Be/β-Ga2O3(010) was studied in ML-r2SCAN, where its interfacial energy equals -1.92 J m⁻².